Machine-learning estimates, not calculations

ML-r2SCAN gives C_Cd + V_Cd complex, q = 0 in CdTe (zinc-blende) a rate-limiting migration barrier of 2.21 eV. ML-estimated HSE06 predicts that Ga on O's site next to interstitial C in baddeleyite (ZrO2) (remark: shallow levels aren't counted) has a +1/0 ionization level above the VBM of 3.08 eV. ML-HSE06 gives strontium replacing an aluminum atom beside calcium substituting for aluminum in wurtzite AlN (remark: shallow levels aren't counted) a ε(+1/0) referenced to the valence band edge of 0.78 eV. ML-estimated HSE06 predicts that F replacing a Se atom paired with Ga on the W site in bulk 2H-WSe2 has a fixed-charge binding energy (q = 0) of 1.21 eV. ML-HSE06 predicts that the nearest-neighbour configuration of a single H interstitial and Ag on the Ti sublattice in tetragonal SrTiO3 (space group I4/mcm) has a defect-pair binding energy for Ag_Ti(0) + H_i(+1) → Ag_Ti–H_i(+1) of 0.27 eV. surrogate HSE06 predicts that one F atom in an interstitial position in the first coordination shell of one Mg atom in place of a host Ge atom in rutile GeO2 (space group P42/mnm) has a pair binding energy (Mg_Ge(-1) + F_i(-1) → Mg_Ge–F_i(-2)) of 0.79 eV. surrogate HSE06 predicts that a N interstitial beside Sn in place of one Ge atom in alpha-Ge (remark: shallow levels aren't counted) has a ε(0/-1) measured down from the conduction band edge of 0.08 eV. ML-HSE06 predicts that the Se_O-Y_Al complex in alpha-Al2O3 (space group R-3c) (remark: shallow levels aren't counted) has a thermodynamic +2/+1 level above the valence band of 1.59 eV. ML-predicted HSE06 gives Li on Hf's site next to interstitial O in monoclinic HfO2 (space group P21/c) a fixed-charge binding energy for Li_Hf(-1) + O_i(0) → Li_Hf–O_i(-1) of 1.55 eV. surrogate HSE06 predicts that a complex of F on the N sublattice and an extra Mn atom between lattice sites at nearest-neighbour separation in Si2N2O (space group Cmc21) has an association energy for F_N(0) + Mn_i(0) → F_N–Mn_i(0) of 1.48 eV. ML-HSE06 gives Se at a site normally held by N paired with the Ga-on-N substitution at nearest-neighbour distance in cubic BN (remark: shallow levels aren't counted) a E(0/-1) − E_VBM of 3.74 eV. estimated r2SCAN predicts that vacancy-mediated Sn diffusion in SiC (space group P63mc) (4H, on C's site, paired with a vacancy of C, charge +1) has a rate-limiting migration barrier of 6.51 eV. ML-predicted HSE06 gives Pd on Si's site next to interstitial Ni in diamond cubic Si a binding energy (positive if they attract) (Pd_Si(0) + Ni_i(0) → Pd_Si–Ni_i(0)) of 0.5 eV. ML-estimated HSE06 predicts that C on Ga's site next to interstitial H in zinc-blende GaAs (remark: shallow levels aren't counted) has a transition level above valence band (+2/0) of 0.25 eV. ML-HSE06 predicts that Y on Ga's site next to interstitial C in β-Ga2O3 (remark: shallow levels aren't counted) has a transition level above valence band (+1/0) of 3.19 eV. estimated HSE06 gives a single As atom replacing O next to the Cd_Zr substitutional defect in zircon, ZrSiO4 a pair binding energy at total charge +2 of 3.53 eV.